# Properties predicted by machine learning for known or invented materials

an ML model of the study of a defect (r2SCAN+rVV10, against HSE06's band edges, with one trapped carrier's self-interaction removed) run on PbHf₂O₅ in P2₁/c, No. 14, Bi-for-Hf substitution (BiHf) (remark: further charges may be stable) finished: defect's formation energy in mid-gap, under the growth that favours it = 1.02 eV
ML-r2SCAN with HSE06 band edges run on TlMgSbS₃ in P2₁/m, No. 11, missing S atom (VS), in the growth that favours it most (remark: further charges may be stable) finished: formation energy with Fermi level in mid gap = 1.27 eV
ML-r2SCAN+rVV10 with HSE06 band edges run on KNaTe in Pnma, Ba on K's site, in the growth that favours it most (remark: further charges may be stable) finished: formation energy with Fermi level in mid gap = -0.48 eV
ML-r2SCAN with HSE06 band edges run on FeGa₂Al in P4̄2₁m, No. 113, native Al interstitial (Alᵢ), in the growth that favours it most (remark: further charges may be stable) finished: formation energy with Fermi level in mid gap = 2.44 eV